These calculated values have been blurred a little, so none is exact.

As for Be migration by the vacancy mechanism in GaAs (F-43m, zinc-blende, on Ga's site, paired with a vacancy of Ga, charge -4) (remark: The guest and the vacancy have formal charges of one sign, so they may repel, and be kept together only by the definition), the 3D migration barrier with approximate DFT-r2SCAN comes out at about 2.29 eV.
For largely disordered La3Ru on amorphous ZrO2 with 2 O/nm² between them (remark: a learned potential made the glass), approximate DFT-r2SCAN gives the work of separation with slabs frozen at the interface geometry as about 4.68 J/m².
For migration of the Al interstitial in indium phosphide (q=+1), the 3D migration barrier at the approximate DFT-HSE06 level of theory is about 1.13 eV.
The approximate DFT-HSE06 value of the association energy (energy cost of separating the pair) for neutral defects for the complex formed by a substitutional Bi impurity and the O interstitial in germanium is -0.19 eV.
For the VBO (In<sub>0.125</sub>Al<sub>0.375</sub>Ga<sub>0.5</sub>N relative to Al<sub>0.25</sub>Ga<sub>0.75</sub>N) for the In<sub>0.125</sub>Al<sub>0.375</sub>Ga<sub>0.5</sub>N/Al<sub>x</sub>Ga<sub>1−x</sub>N (x = 0.25) heterojunction, pseudomorphic on GaN(0001) (remark: this method failed a lab check: barrier for holes), the approximate HSE06 + spin-orbit coupling value is 0.20 eV.
